Estimates for ideal, clean interfaces

WC-type MoP(101̄0) covered by hexagonal LaGa₂(0001) by ML-predicted r2SCAN+rVV10 -> work of separation 3.16 J/m²
fcc Au(100) covered by hexagonal VB₂(101̄2) by ML-predicted r2SCAN+rVV10 -> work of separation 3.32 J/m²